{"formula": "tetragonal Rh5CuZn4", "sg": "No. 123", "xc": "ML-r2SCAN", "formation energy per atom [eV/atom]": -0.31}
{"formula": "TiO2 (101) [I41/amd] covered by cubic GaSb (100)", "xc": "ML-r2SCAN+rVV10", "remark": "this method failed a lab check", "work per unit area to separate the interface into two free surfaces [J m-2]": 0.54}